# Predictions of a model fitted to DFT for real and hypothetical materials (not first-principles results)

AlYTe3 (Ama2, No. 40) | ML-r²SCAN+rVV10 (remark: without LO-TO splitting) | maximum zone-center phonon frequency (no LO-TO splitting) 343 1/cm
Zn5GeS6 (C2/m, No. 12) | ML-r²SCAN (remark: without LO-TO splitting) | maximum zone-center phonon frequency (no LO-TO splitting) 322 1/cm
C12H14N2O6S (C2/c, No. 15) | ML-r²SCAN (remark: without LO-TO splitting) | maximum zone-center phonon frequency (no LO-TO splitting) 3384 1/cm
GaTi4Sb5O18 (P6322, No. 182) | ML-r²SCAN (remark: without LO-TO splitting) | maximum zone-center phonon frequency (no LO-TO splitting) 846 1/cm
C8H22Al2F2N2O8P2 (P-1, No. 2) | ML-r²SCAN+rVV10 (remark: without LO-TO splitting) | maximum zone-center phonon frequency (no LO-TO splitting) 3367 1/cm
Mn4AsPS7 (P-1, No. 2) | ML-r²SCAN+rVV10 (remark: without LO-TO splitting) | maximum zone-center phonon frequency (no LO-TO splitting) 470 1/cm
AgCNH2O2 (I-42d, No. 122) | ML-r²SCAN (remark: without LO-TO splitting) | maximum zone-center phonon frequency (no LO-TO splitting) 3369 1/cm
LaSrNaCl6 (P212121, No. 19) | ML-r²SCAN+U (remark: without LO-TO splitting) | maximum zone-center phonon frequency (no LO-TO splitting) 259 1/cm